formula & theory & remark & result \\
\hline
LaAl0.5Y0.5O3/Ca0.5Pb0.5Hf0.5Ge0.5O3 on LaAl0.5Ga0.5O3(001) & an ML model of a dielectric-dependent hybrid + SOC & this method failed a lab check & valence band offset (LaAl$_{0.5}$Y$_{0.5}$O$_3$ relative to Ca$_{0.5}$Pb$_{0.5}$Hf$_{0.5}$Ge$_{0.5}$O$_3$) -1.12 eV \\
amorphous Ti0.8Mg0.2O1.54N0.17 on GaN & ML-r2SCAN with hybrid band edges & a learned potential made the glass; this method failed a lab check & electron injection barrier 0.54 eV \\